Machine-learning estimates, not calculations

Formula  Space group  Case  Theory  Result
diamond cubic Si  Fd-3m  Co on Si's site next to interstitial Cl  ML-HSE06  E_b (> 0 is attractive) for neutral defects 1.6 eV
hexagonal GaN  -  chlorine at an interstitial site adjacent to sulfur replacing nitrogen  surrogate HSE06  E_b (> 0 is attractive) for neutral defects 1.21 eV
β-Ga2O3  C2/m  tellurium replacing oxygen adjacent to rhenium replacing gallium  ML-predicted HSE06  E_b (> 0 is attractive) for (Re_Ga-Te_O)^• formed from Re_Ga^• + Te_O^× 0.2 eV
wurtzite AlN  P63mc  Ga on Al's site next to N on Al's site  surrogate HSE06  E_b (> 0 is attractive) for (Ga_Al-N_Al)′ formed from Ga_Al^× + N_Al′ 0.16 eV
HfO2  Pca21  W on Hf's site next to Y on Hf's site  estimated HSE06  E_b (> 0 is attractive) for (W_Hf-Y_Hf)′′′′ formed from W_Hf′′′ + Y_Hf′ -0.26 eV
tetragonal HfSiO4  I41/amd  phosphorus replacing silicon adjacent to lutetium replacing hafnium  ML-predicted HSE06  E_b (> 0 is attractive) for (Lu_Hf-P_Si)′′′′ formed from Lu_Hf′ + P_Si′′′ -0.62 eV
zinc blende GaAs  -  gallium-site vacancy adjacent to an arsenic antisite on the gallium site  estimated HSE06  E_b (> 0 is attractive) for (As_Ga-V_Ga)′′ formed from As_Ga^• + V_Ga′′′ 0.97 eV
monoclinic HfZrO4  Pc  lanthanum replacing hafnium adjacent to silver replacing hafnium, alloy with ordered site occupancy  estimated HSE06  E_b (> 0 is attractive) for neutral defects 0.93 eV
monoclinic InGaZnO4  P2/m  zinc-site vacancy adjacent to niobium replacing zinc, alloy with ordered site occupancy  ML-predicted HSE06  E_b (> 0 is attractive) for E_F at midgap 2.71 eV
h-BN  P63/mmc  silicon replacing boron adjacent to lithium replacing boron  estimated HSE06  E_b (> 0 is attractive) for (Li_B-Si_B)′′′ formed from Li_B′′ + Si_B′ -0.14 eV
α-quartz SiO2  P3221  iodine replacing oxygen adjacent to boron replacing silicon  ML-estimated HSE06  E_b (> 0 is attractive) for (B_Si-I_O)^× formed from B_Si′ + I_O^• 2.57 eV
zinc-blende InP  F-43m  Zr on In's site next to interstitial C  ML-predicted HSE06  E_b (> 0 is attractive) for (Zr_In-C_i)^× formed from Zr_In^• + C_i′ 0.82 eV